Formula & Space group & Functional & ρ0 × λ [×10⁻¹⁶ Ω m²] \\
\hline
AgZrTi2 & P4/mmm & ML-DFT (r2SCAN) & 18.8 \\